Compound; Symmetry; Case; Method; Remark; Acceptor ionization energy (0/−) [eV]
Ge1 O20 Y12; I23, cubic; oxygen self-interstitial; ML-HSE; further charges may be stable; 1.98